crystal & symmetry & case & functional & remark & result \\
\hline
amorphous Be2Al2O5/4H-SiC interface & - & - & ML-r²SCAN with hybrid band edges & a learned potential made the glass; this method failed a lab check & electron injection barrier 1.5 eV \\
ordered Ga0.25Al0.75N & Pm & O_N & an ML model of the study of a defect (r²SCAN, against HSE06's band edges, with one trapped carrier's self-interaction removed) & further charges may be stable & defect formation energy at mid-gap under the most favorable growth conditions 0.5 eV \\
Cs2KU2Si4O14 & P2/m & - & ML-HSE06 & - & predicted energy gap 2.8 eV \\
K2Zn2TeO6(100) & C2/m & - & ML-RPBE & - & DFT (RPBE) adsorption energy for S* 0.6 eV \\
PrTi2Ge2(122) & Pmm2 & - & ML-r²SCAN & - & workfunction 3.6 eV \\
Mo (110)/M′-fergusonite-structured YTaO4 (−111) & - & - & ML-r²SCAN+rVV10 with HSE06 band edges & - & n-type Schottky barrier height 1.6 eV \\
CsCu3S2 & C2/m & V_Cs, in the growth that favours it most & ML-r²SCAN+rVV10 with HSE06 band edges & further charges may be stable & formation energy ΔE_f with the Fermi level at the center of the bandgap 0.0 eV \\
Ca5Bi2I4 & P2/m & - & ML-r²SCAN & - & direction-averaged phonon thermal conductivity of the isotopically pure crystal at room temperature from the Boltzmann transport equation with r2SCAN 0.8 W/m·K \\
SrCaUO6 & P312 & - & ML-r²SCAN & - & static dielectric constant ε_0 12 \\
Rb4Sr2Br3Cl5 & I4/mmm & - & ML-r²SCAN+rVV10 & - & effective hole mass 5 m_0 \\
BaB2Se6 & Cmce & F_Se & ML-r²SCAN with HSE06 band edges & further charges may be stable & transition level ε(0/−1) measured from the VBM 0.9 eV \\
Eu2MgLiO & P4/mmm & - & ML-r²SCAN+rVV10 & - & bulk modulus K 42 GPa \\